Machine-learning estimates:

[ML-r²SCAN+rVV10] glassy Hf0.81Sr0.12Si0.07O0.807N0.715 (remark: a learned potential made the glass): Young's modulus = 140 GPa
[ML-r2SCAN] largely disordered Mg on Al2O3, with 7 O/nm² at the interface (remark: a learned potential made the glass; this method failed a lab check): effective work function = 3.08 eV
[an ML model of a dielectric-dependent hybrid+SOC] AgNbO3/BaxSr1−xTiO3 (x = 0.5) heterojunction, strained to AgNbO3 (001) (remark: this method failed a lab check): electron barrier from the first layer into the second = 0.53 eV
[ML-r2SCAN] amorphous Se82Mg13Al5 oxide (remark: a learned potential made the glass): formation energy = -1.67 eV/atom
[ML-r2SCAN] Bi2CdGeAs4 (space group P21): bulk modulus = 41.1 GPa
[ML-r²SCAN on a learned potential's paths] ordered Mg0.5Zn0.5S (space group Pmc21), V_Mg migration, ion charge: 2, path: the easiest: migration barrier = 0.86 eV
[ML-r²SCAN+rVV10 with HSE06 band edges] Ga(010)–HfO2(−111) (baddeleyite type) interface: electron barrier = 1.88 eV
[ML-r2SCAN] Ti2NbCo (space group P4/mmm): plasma frequency = 4.54 eV